# Approximate values from a learned model (not calculations)

With ML-r2SCAN+rVV10 shifted to the HSE06 gap, we obtain for FrKPaBr6 (P-31c) a n(589 nm) of 1.68.
With ML-r2SCAN+rVV10 shifted to the HSE06 gap, we obtain for K4CdAs2 (R-3m, No. 166) a n(589 nm) of 2.83.
Calculations on SnY(RuO4)2 (P1, No. 1) with ML-r2SCAN+U shifted to the HSE06 gap yield a n(589 nm) of 3.25.
Calculations on NaAuS (C2/m, No. 12) with ML-r2SCAN shifted to the HSE06 gap + SOC yield a n(589 nm) of 2.52.
With ML-r2SCAN shifted to the HSE06 gap, we obtain for K2(BF4)F2 (Cm, No. 8) a n(589 nm) of 1.42.
With ML-r2SCAN+rVV10 shifted to the HSE06 gap, we obtain for C6Cs10N2O4 (Ibam) a n(589 nm) of 1.92.
With ML-r2SCAN shifted to the HSE06 gap, we obtain for BaCaAg4Te4 (Cc) a n(589 nm) of 3.33.
Calculations on Fe2ZrO5 (Pnma, No. 62) with ML-r2SCAN shifted to the HSE06 gap yield a n(589 nm) of 2.36.
Calculations on K8Ta2Si2P2S17 (Pmm2, No. 25) with ML-r2SCAN+rVV10 shifted to the HSE06 gap yield a n(589 nm) of 2.24.
With ML-r2SCAN+rVV10 shifted to the HSE06 gap, we obtain for AcCdGeBr (R-3m, No. 166) a n(589 nm) of 4.10.
With ML-r2SCAN+rVV10 shifted to the HSE06 gap, we obtain for Ba2Cd2O2SeS (P3m1, No. 156) a n(589 nm) of 2.29.
Calculations on C12BrCl3F8 (C2/m) with ML-r2SCAN+rVV10 shifted to the HSE06 gap yield a n(589 nm) of 1.83.
With ML-r2SCAN+rVV10 shifted to the HSE06 gap, we obtain for C14H10O4Ca (P-1, No. 2) a n(589 nm) of 1.82.
Calculations on Li3Sc(BO3)2 (P21/c) with ML-r2SCAN shifted to the HSE06 gap yield a n(589 nm) of 1.70.
With ML-r2SCAN shifted to the HSE06 gap, we obtain for HfGeO4 (P1, No. 1) a n(589 nm) of 2.00.
Calculations on C6H5AgN2O2S (C2/c, No. 15) with ML-r2SCAN+rVV10 shifted to the HSE06 gap yield a n(589 nm) of 1.95.
Calculations on Pb8NiSi6O21 (R-3c, No. 167) with ML-r2SCAN shifted to the HSE06 gap yield a n(589 nm) of 2.01.
With ML-r2SCAN+rVV10 shifted to the HSE06 gap, we obtain for Rb2YGaBr6 (R-3, No. 148) a n(589 nm) of 1.90.
With ML-r2SCAN shifted to the HSE06 gap, we obtain for LuPdIrO6 (P-31c, No. 163) a n(589 nm) of 2.78.
Calculations on Sr2Sb2O7 (Imma) with ML-r2SCAN shifted to the HSE06 gap yield a n(589 nm) of 1.89.
Calculations on Na2Li2ZrO4 (C2/m) with ML-r2SCAN shifted to the HSE06 gap yield a n(589 nm) of 1.79.
With ML-r2SCAN+U shifted to the HSE06 gap, we obtain for YScIn2Ni2O8 (P21) a n(589 nm) of 2.09.
With ML-r2SCAN+rVV10 shifted to the HSE06 gap, we obtain for Cs2K2MgP2 (R-3m, No. 166) a n(589 nm) of 2.78.
Calculations on CoTb2Se4 (Pnma, No. 62) with ML-r2SCAN+rVV10 shifted to the HSE06 gap yield a n(589 nm) of 2.89.